Throughout this document, values are a machine-learned model's estimates of what the named functional would produce, not calculations or measurements. Some random noise has been added.

For one Fe atom in an interstitial position bound to a vacancy whose nearest neighbours include four Sb in silicon, estimated HSE06 gives the neutral-interstitial binding energy as 1.4 eV.
The pairing energy (isolated neutral defects minus neutral pair, positive if bound) obtained with estimated HSE06 for Na at a site normally held by Si adjacent to the Cd_Ge substitutional defect in SiGe (F-43m) is 1.47 eV.
Result for one Pd atom in place of a host Si atom next to vanadium at an interstitial site in Si (Fd-3m), estimated HSE06 level, defect binding energy (pair and separate parts all uncharged, positive means bound): 1.9 eV.
For Ge with interstitial Zr sitting right next to substitutional Te on the Ge site, estimated HSE06 gives the neutral binding energy (referenced to the two isolated neutral defects, positive if pairing is favoured) as 1.0 eV.
At the estimated HSE06 level, the defect-pair binding energy for Y substituting for Ge immediately neighbouring the V_Ge defect in SiGe (F-43m) (remark: all defects neutral) is 3.3 eV.
This section concerns substitutional Al on the Ge site adjacent to a single F interstitial in Ge (remark: all defects neutral), whose pair binding energy in estimated HSE06 is 1.18 eV.
The short answer is that the estimated HSE06 pairwise binding energy for the nearest-neighbour configuration of a single N interstitial and P substituting for Ge in Ge (remark: all defects neutral) is about 1.65 eV.
Note on a vacancy decorated with three Be and one B on adjacent substitutional sites in germanium: total complex binding energy (summed formation energies of the neutral constituents minus that of the neutral cluster) with estimated HSE06 is 2.05 eV.
If you need the association energy (energy released on pairing, with all species neutral) for the first-neighbour pair formed by substitutional Au and an interstitial C atom in silicon, estimated HSE06 gives 0.7 eV.
We report the estimated HSE06 binding energy (drop in energy from two distant neutral defects to one neutral pair) for the 1NN complex of the Cd_Si substitutional defect with one Re atom in place of a host Si atom in silicon as 0.0 eV.
Next is a monovacancy with three Zn substituted in its first shell in Ge (Fd-3m) after capturing the Nb interstitial, where estimated HSE06 puts the trapping energy (energy released when the neutral cluster binds one more neutral interstitial) at about 2.2 eV.
Evaluating the association energy (energy released on pairing, with all species neutral) for Pd at a site normally held by Si with Nb substituting for Si as its nearest neighbour in Si with estimated HSE06 gives 1.7 eV.
In this work, the binding energy for As at a site normally held by Ge paired with a single W interstitial at nearest-neighbour distance in SiGe (remark: all defects neutral) at the estimated HSE06 level is 0.37 eV.
